Estimates for ideal, clean interfaces

We ran estimated r²SCAN+rVV10 on a Ni₃Si(110) [Pm3̄m]/Re(101̄1) [P6₃/mmc] stack and found that its work of separation is 5.5 J m-2.
When the Nb₂O₅(100)/CoAl(110) interface is calculated with estimated r²SCAN+rVV10 (remark: this method failed a lab check: a work of adhesion's change between two substrates), the work of separation is 1.2 J m-2.
We ran estimated r²SCAN+rVV10 on the HfN(001)/Tl(0001) interface (remark: this method has passed no lab check, and failed one on pairs that react) and found that its work of separation is 1.4 J m-2.
When an AuSn(0001) [P6₃/mmc]/PrHg(100) [Pm3̄m] stack is calculated with estimated r²SCAN+rVV10, the work of separation is 3 J m-2.
When P63mc MoN(10-11) on Cmce CoGe2(201) is calculated with estimated r²SCAN+rVV10, the work of separation is 3 J m-2.
When a Bi₄Se₃(0001) [R3̄m]/Nb₂AlC(0001) [P6₃/mmc] stack is calculated with estimated r²SCAN+rVV10, the work of separation is 3 J m-2.
When a Zn(0001) [P6₃/mmc]/CuSe₂(001) [Pnnm] stack is calculated with estimated r²SCAN+rVV10, the work of separation is 1 J m-2.
When a Nb(110) [Im3̄m]/Cu₃Au(111) [Pm3̄m] stack is calculated with estimated r²SCAN+rVV10, the work of separation is 3.7 J m-2.